A machine-learned model estimated all of the following values to approximate the stated functional; they are not calculations or measurements. Some random noise has been added.

If you need the pair binding energy for an extra Co atom between lattice sites next to the Ru-on-Ge substitution in SiGe, ordered as zinc blende (the real alloy is random) (remark: all defects neutral), estimated HSE06 gives 1.5 eV.
Going by estimated HSE06, the interstitial trapping energy for the Al4V complex in Si after capturing the B interstitial (remark: all defects neutral) should be about 3.61 eV.
[estimated HSE06] The pair dissociation energy (energy needed to split the neutral pair into isolated neutral defects) for the 1NN complex of Au on the Si sublattice with H on the Si sublattice in SiGe, ordered as zinc blende (the real alloy is random) is 1.01 eV.
System: SiGe, ordered as zinc blende (the real alloy is random) containing an interstitial Hf atom and one F atom in place of a host Ge atom as nearest neighbours; functional: estimated HSE06; complex binding energy (sum of the two neutral formation energies minus that of the neutral pair): 2.6 eV.
Estimated binding energy (drop in energy from two distant neutral defects to one neutral pair) for Te at a site normally held by Si and C at a site normally held by Si on neighbouring sites in silicon (estimated HSE06): 0.9 eV.
Based on estimated HSE06, the complex binding energy (sum of the two neutral formation energies minus that of the neutral pair) for the Be_Si substitutional defect immediately neighbouring a single B interstitial in silicon is estimated at about 3.8 eV.
The estimated HSE06 functional places the pair binding energy for silicon containing Te on the Si sublattice and the B_i defect as nearest neighbours (remark: all defects neutral) at 1.2 eV.
Turning to the first-neighbour pair formed by the Ti interstitial and substitutional N in Si, the estimated HSE06 complex binding energy (sum of the two neutral formation energies minus that of the neutral pair) amounts to 2.18 eV.
The entry for a complex of one vacancy and two Ge and one Zn on adjoining lattice sites in silicon (remark: all defects neutral) records the estimated HSE06 total binding energy as about 3.0 eV.
Q: What is the estimated HSE06 neutral binding energy (referenced to the two isolated neutral defects, positive if pairing is favoured) for Li on the Ge sublattice and Sb occupying one Ge site on neighbouring sites in SiGe, ordered as zinc blende (the real alloy is random)? A: about 1.4 eV.
The entry for Ge (Fd-3m) containing an extra S atom between lattice sites attached to the vacancy-dopant cluster InV (remark: all defects neutral) records the estimated HSE06 incremental interstitial binding energy as 3.35 eV.
With estimated HSE06, the pair binding energy for Co at a site normally held by Si and the H_i defect in adjacent positions in the SiGe, ordered as zinc blende (the real alloy is random) lattice (remark: all defects neutral) is 2.0 eV.
The estimated HSE06 prediction for the defect binding energy (pair and separate parts all uncharged, positive means bound) of interstitial Ni directly beside N at an interstitial site in silicon is about 1.30 eV.
The trap binding energy (last interstitial only, all species neutral, positive if trapped) that estimated HSE06 assigns to the H_i defect bound to a dopant-vacancy complex of composition Sb4V in silicon is 1.0 eV.
Within the estimated HSE06 approximation, the defect binding energy (pair and separate parts all uncharged, positive means bound) for the nearest-neighbour configuration of an extra Pd atom between lattice sites and interstitial Cl in germanium takes the value about 0.9 eV.
For a pair of adjacent defects in SiGe, ordered as zinc blende (the real alloy is random) comprising the Re-on-Si substitution and a vacancy on the Si sublattice, estimated HSE06 gives the binding energy (drop in energy from two distant neutral defects to one neutral pair) as 0.30 eV.
Density functional theory with estimated HSE06 puts the binding energy (drop in energy from two distant neutral defects to one neutral pair) for silicon with B on a host lattice site sitting right next to the Ag-on-Si substitution at about 0.5 eV.
